Estimated by a model fitted to DFT

Within ML-estimated r2SCAN+rVV10, HoMg (100) grown on Cu (111) is found to have a work of separation of 2.9 J/m².
Rh (111) grown on Ti5Si3 (0001) was studied in ML-estimated r2SCAN+rVV10, where its work of separation equals 5.8 J/m².
Within ML-estimated r2SCAN+rVV10, Hf3Te2 (001) grown on SiS2 (110) (remark: this method failed a lab check: work of separation) is found to have a work of separation of 0.2 J/m².
LaMg3 (110) grown on CsH (110) was studied in ML-estimated r2SCAN+rVV10 (remark: this method failed a lab check: work of separation), where its work of separation equals 0.6 J/m².
Within ML-estimated r2SCAN+rVV10, Al(001) on Ti2N(110) (anti-rutile structure) (remark: this method has passed no lab check, and failed one on pairs that react) is found to have a work of separation of 3.2 J/m².
YbSi2 (10-11) grown on CoSi2 (111) was studied in ML-estimated r2SCAN+rVV10, where its work of separation equals 2 J/m².
Mo (110) grown on V (110) was studied in ML-estimated r2SCAN+rVV10, where its work of separation equals 5.6 J/m².
Mo3Ga (111) grown on Pt2Si3 (0001) was studied in ML-estimated r2SCAN+rVV10, where its work of separation equals 4.3 J/m².
Within ML-estimated r2SCAN+rVV10, Ti2AlN (0001) grown on Rb2S (110) (remark: this method failed a lab check: work of separation) is found to have a work of separation of 1.1 J/m².
Cmcm ScGe(010) on I-42m Cu2CdSnS4(001) was studied in ML-estimated r2SCAN+rVV10 (remark: this method failed a lab check: work of separation), where its work of separation equals 1.5 J/m².
Within ML-estimated r2SCAN+rVV10, FeRh (110) grown on InP (100) (remark: this method failed a lab check: work of separation) is found to have a work of separation of 2.6 J/m².
Within ML-estimated r2SCAN+rVV10, Pm-3m TbZn(110) on P63/m Nb3Te4(10-10) is found to have a work of separation of 1.7 J/m².